## V3Rh on BP(110)
ML-r²SCAN results
interfacial energy: 1.39 J/m^2

## Pt2Ga3 on AlGaAs2(001)
ML-r²SCAN results
interfacial energy: 0.86 J/m^2

## Rh2Si/GaN(10-10) metal-semiconductor junction
ML-r²SCAN results
interfacial energy: 1.68 J/m^2

## HfSi2/InAlAs2(001) metal-semiconductor junction
ML-r²SCAN results
interfacial energy: 0.15 J/m^2

## Er5Ga3/diamond(001) metal-semiconductor junction
ML-r²SCAN results
interfacial energy: 3.10 J/m^2

## VNi2Ga on InAlAs2(110)
ML-r²SCAN results
interfacial energy: 0.75 J/m^2

## PtBi2/InAs(001) metal-semiconductor junction
ML-r²SCAN results
interfacial energy: 0.72 J/m^2

## Pd2Ge/Ge(111) metal-semiconductor junction
ML-r²SCAN results
interfacial energy: 0.67 J/m^2

## Ta/GaP(001) metal-semiconductor junction
ML-r²SCAN results
interfacial energy: -0.14 J/m^2

## Er5Ga3/GaN(10-10) metal-semiconductor junction
ML-r²SCAN results
interfacial energy: -0.47 J/m^2

## Hf2Ga3/AlGaAs2(110) metal-semiconductor junction
ML-r²SCAN results
interfacial energy: 0.92 J/m^2

## ErSi/BP(110) metal-semiconductor junction
ML-r²SCAN results
interfacial energy: 0.69 J/m^2

## Ni3Sn4/Ga2AsSb(110) metal-semiconductor junction
ML-r²SCAN results
interfacial energy: 0.70 J/m^2

## ZrGe/CdS(000-1) metal-semiconductor junction
ML-r²SCAN results
interfacial energy: -0.62 J/m^2

## YIr2/AlP(001) metal-semiconductor junction
ML-r²SCAN results
interfacial energy: 0.55 J/m^2

## Zr2Ga/Si(001) metal-semiconductor junction, with interfacial Te
ML-r²SCAN results
interfacial energy: 0.04 J/m^2

## MoNi3 on Si(110)
ML-r²SCAN results
interfacial energy: -0.33 J/m^2

## Zr5Si3/GaP(110) metal-semiconductor junction
ML-r²SCAN results
interfacial energy: 0.16 J/m^2

## TiSi/c-BN(001) metal-semiconductor junction
ML-r²SCAN results
interfacial energy: 2.81 J/m^2

## Mo/CdTe(001) metal-semiconductor junction
ML-r²SCAN results
interfacial energy: 1.50 J/m^2

## HfRh3 on Si(111), with segregated Li
ML-r²SCAN results
interfacial energy: -0.95 J/m^2

## LaIr2/Si(111) metal-semiconductor junction, with interfacial Pt
ML-r²SCAN results
interfacial energy: -0.73 J/m^2

## TaMoN on ZnSe(110)
ML-r²SCAN results
interfacial energy: 0.25 J/m^2

## MoRh3 on c-BN(110)
ML-r²SCAN results
interfacial energy: 4.03 J/m^2